Machine-learning estimates, not calculations

crystal & symmetry & case & functional & remark & result \\
\hline
theta-aluminium oxide & - & manganese on the aluminum site complexed with tungsten on the aluminum site (Mn$_\text{Al}$–W$_\text{Al}$) & ML-HSE06 & - & binding energy E$_b$ (Mn$_\text{Al}$′ + W$_\text{Al}^{×}$ → (Mn$_\text{Al}$-W$_\text{Al}$)′, isolated defects minus complex) 0.31 eV \\
4H-carborundum & - & magnesium on the silicon site complexed with niobium on the silicon site (Mg$_\text{Si}$–Nb$_\text{Si}$) & estimated HSE06 & shallow levels aren't counted & (−1/0) acceptor level above the valence band 0.67 eV \\
orthorhombic hafnium dioxide & Pca2$_1$, No. 29 & strontium on the hafnium site complexed with a manganese interstitial (Sr$_\text{Hf}$–Mn$_\text{i}$) & estimated HSE06 & shallow levels aren't counted & (+1/+2) double donor level above the valence band 1.94 eV \\